Estimates from a network trained on simulations for materials that may not exist (not simulated directly).

With ML-r2SCAN, we obtain for CaLaRhZn (F-43m, no. 216) a formation energy of -0.43 eV/atom.
Calculations on Fr2PrLiBr6 (Fm-3m) with ML-r²SCAN+rVV10 yield a formation energy of -2.08 eV/atom.
With ML-r2SCAN, we obtain for IrPt8 (Immm, no. 71) a formation energy of 0.05 eV/atom.
With ML-r²SCAN+rVV10, we obtain for C8H16LiN6O7 (P-1, no. 2) a formation energy of -0.58 eV/atom.
Calculations on Ca3Cu2Ge3O12 (Ia-3d) with ML-r²SCAN+rVV10 yield a formation energy of -2.13 eV/atom.
With ML-r2SCAN, we obtain for Ta4Al2C (Fd-3m, no. 227) a formation energy of -0.43 eV/atom.
Calculations on Ca5LaGe4Pt10 (Immm, no. 71) with ML-r2SCAN yield a formation energy of -0.99 eV/atom.
Calculations on SrSn2 (Pnma, no. 62) with ML-r2SCAN yield a formation energy of -0.56 eV/atom.
Calculations on Li2Ca2Mn3CoSi4 (Cm, no. 8) with ML-r2SCAN yield a formation energy of -0.39 eV/atom.
Calculations on NbSiN3 (P3, no. 143) with ML-r2SCAN yield a formation energy of -1.06 eV/atom.
Calculations on ScGaZn3 (P21/m, no. 11) with ML-r2SCAN yield a formation energy of -0.31 eV/atom.
Calculations on Ni2Te3O8 (C2/c, no. 15) with ML-r²SCAN+U yield a formation energy of -1.22 eV/atom.
Calculations on YNiCuSn (F-43m) with ML-vdW-DF3-opt2 yield a formation energy of -0.42 eV/atom.
With ML-r²SCAN+U, we obtain for CuSc15O24 (R-3, no. 148) a formation energy of -3.66 eV/atom.
With ML-r2SCAN, we obtain for Os3Ag4 (R-3, no. 148) a formation energy of 0.26 eV/atom.
Calculations on Li10La5Cu4Au6 (I4/mmm, no. 139) with ML-r2SCAN yield a formation energy of -0.42 eV/atom.